Estimates from a network trained on simulations for materials that may not exist (not first-principles results)

With ML-r²SCAN+rVV10 with HSE06 band edges, we obtain for tetragonal InGaP2(001) [zincblende (100)] on trigonal SiO2(01-11) an E_v(film) - E_v(substrate) of 3.54 eV.
With ML-r²SCAN, we obtain for Hg12Ti11HfN35F [Fmm2] a shear modulus μ of 35.3 GPa.
With ML-r²SCAN+rVV10, we obtain for tetragonal Na2HgO2(110) on top of hexagonal WSe2(0001) (remark: this method failed a lab check) an ideal work of separation (W_sep) of 0.32 J/m^2.
With ML-r²SCAN, we obtain for the (10-10) Zr2GaN surface [P6_3/mmc] a DFT-r2SCAN OH adsorption energy of -1.98 eV.
With ML-r²SCAN, we obtain for NaInS2 [R-3m] an average lattice thermal conductivity κ_L at room temperature without isotope scattering (Boltzmann transport equation, r2SCAN) of 3.03 W/m-K.
With ML-r²SCAN, we obtain for CaYPd4 [Imm2] a heat of formation of -0.76 eV atom⁻¹.
Calculations on P migration by the vacancy mechanism in LaCoP [P63/mmc] (path: the easiest) with ML-r²SCAN on a learned potential's paths yield an activation energy for migration of 2.22 eV.
With ML-r²SCAN, we obtain for TcPdGa2 [I4] a plasma energy ħω_p of 3.65 eV.